Estimated by a model fitted to DFT

P4/mmm CuAu(110) on P63/mmc PtSn(10-10) was studied in ML-r2SCAN+rVV10, where its work of separation W_sep equals 1.89 J m-2.

Within ML-r2SCAN+rVV10, Pm-3m LiTl(100) on R-3m MgAl2Se4(0001) (remark: this method failed a lab check: work of separation) is found to have a work of separation W_sep of 0.53 J m-2.

the NaBiO3(0001) [R-3]/ScAl3N4(010) [Cm] [wurtzite (11-20)] interface was studied in ML-r2SCAN+rVV10, where its work of separation W_sep equals 1.19 J m-2.

Within ML-r2SCAN+rVV10, the Fe2B(001) [I4/mcm]/MoB(001) [I4_1/amd] interface is found to have a work of separation W_sep of 6.2 J m-2.

the CoSi(111) [P2_13]/Nb3Sn(110) [Pm-3n] interface was studied in ML-r2SCAN+rVV10, where its work of separation W_sep equals 4.49 J m-2.

the TiRu(110) [Pm-3m]/Cu6Sn5(001) [C2/c] interface was studied in ML-r2SCAN+rVV10, where its work of separation W_sep equals 3.01 J m-2.

Within ML-r2SCAN+rVV10, the C(0001) [P6_3/mmc]/Pa(110) [I4/mmm] interface is found to have a work of separation W_sep of 0.95 J m-2.

Within ML-r2SCAN+rVV10, R-3m KSmS2(10-14) on C2/m Ga2O3(100) is found to have a work of separation W_sep of 0.52 J m-2.

the Li(110) [Im-3m]/Co(10-10) [P6_3/mmc] interface was studied in ML-r2SCAN+rVV10, where its work of separation W_sep equals 2.35 J m-2.

Within ML-r2SCAN+rVV10, the SrSi6N8(100) [Imm2]/KNdTe2(10-14) [R-3m] interface is found to have a work of separation W_sep of 1.18 J m-2.

the BaH2(001) [Pnma]/Ba2SnO4(001) [I4/mmm] interface was studied in ML-r2SCAN+rVV10, where its work of separation W_sep equals 0.65 J m-2.

the Fe(100) [Im-3m]/K2MgH4(001) [I4/mmm] interface was studied in ML-r2SCAN+rVV10 (remark: this method failed a lab check: work of separation), where its work of separation W_sep equals 0.33 J m-2.

Within ML-r2SCAN+rVV10, the SiSe2(010) [Ibam]/AlGaAs2(100) [P-4m2] [zincblende (110)] interface is found to have a work of separation W_sep of 0.2 J m-2.

the InN(11-20) [P6_3mc]/ZnGeAs2(101) [I-42d] interface was studied in ML-r2SCAN+rVV10, where its work of separation W_sep equals 1.28 J m-2.

P-3m1 ZrSe2(0001) on Fm-3m RbCl(100) was studied in ML-r2SCAN+rVV10, where its work of separation W_sep equals 0.2 J m-2.

the YPd3(100) [Pm-3m]/MgF2(100) [P4_2/mnm] interface was studied in ML-r2SCAN+rVV10 (remark: this method failed a lab check: work of separation), where its work of separation W_sep equals 0.7 J m-2.